Estimates from a network trained on simulations for real and hypothetical materials (not first-principles results):

Crystal & Space group & Method & Spin splitting of the valence band [meV] \\
\hline
monoclinic CsAg2TaO4 & C2 & ML-r²SCAN+SOC & 7.6 \\
orthorhombic NaYHf2N4 & Cmmm & ML-r²SCAN+SOC & 0.0 \\
Y2Bi4Se9 & P-3c1 & ML-r²SCAN+SOC & 0.0 \\
triclinic Lu2(HPO3)3 & P-1 & ML-r²SCAN+SOC & 0.0 \\
Cs6K3Na3H2Br10 & R3m & ML-r²SCAN+SOC & 0.1 \\
monoclinic Cs2CuNbTe4 & C2 & ML-r²SCAN+SOC & 8.0 \\
rhombohedral BaSrMnO3 & R-3c & ML-r²SCAN+SOC & 0.0 \\
orthorhombic KLa(CO3)2 & Pmc21 & ML-r²SCAN+SOC & 0.0 \\
monoclinic (ClO2)SbF6 & P2/c & ML-r²SCAN+SOC & 0.0 \\
orthorhombic FrAsH4 & Cmcm & ML-r²SCAN+SOC & 0.0 \\
monoclinic C16H30S2O4 & C2 & ML-r²SCAN+SOC & 0.0 \\
tetragonal Ba4SnSb4 & P42/nmc & ML-r²SCAN+SOC & 0.0 \\
triclinic K2U3O8(IO3)4 & P-1 & ML-r²SCAN+SOC & 0.0 \\
Ba3MgTiWO9 & P63mc & ML-r²SCAN+SOC & 0.0 \\
triclinic SrBi2GeO6 & P-1 & ML-r²SCAN+SOC & 0.0 \\
C8K12CdCl2N6O6 & P-1 & ML-r²SCAN+SOC & 0.0 \\
orthorhombic YDyS3 & Pnma & ML-r²SCAN+SOC & 0.0 \\
monoclinic Ba2Ti3As4O18 & P21/c & ML-r²SCAN+SOC & 0.0 \\
triclinic C14H8Br2N2O2Re & P-1 & ML-r²SCAN+SOC & 0.0 \\
tetragonal Sc2TeO6 & P42/mnm & ML-r²SCAN+SOC & 0.0 \\
C4IOF4 & Pna21 & ML-r²SCAN+SOC & 0.2 \\
rhombohedral BiLaO3 & R3m & ML-r²SCAN+SOC & 18.4 \\
tetragonal NaLa5Se8 & I-4 & ML-r²SCAN+SOC & 0.0 \\
monoclinic SrPbSiS4 & P21/m & ML-r²SCAN+SOC & 0.0 \\
monoclinic Y3Zn2Cd2AgGe3S15 & C2/m & ML-r²SCAN+SOC & 0.0 \\
triclinic Cs8TlGa4Ag3Cl24 & P1 & ML-r²SCAN+SOC & 0.4 \\
hexagonal RbIF2 & P63/mmc & ML-r²SCAN+SOC & 0.0 \\
cubic Si7Ge21Sb3P & P-43m & ML-r²SCAN+SOC & 0.1 \\
CsScSe2 & R-3m & ML-r²SCAN+SOC & 0.0 \\
orthorhombic C3F4 & Pbcn & ML-r²SCAN+SOC & 0.0 \\
orthorhombic SrBaHgAs2 & Cmc21 & ML-r²SCAN+SOC & 4.3 \\
triclinic C17H16N4Se & P-1 & ML-r²SCAN+SOC & 0.0 \\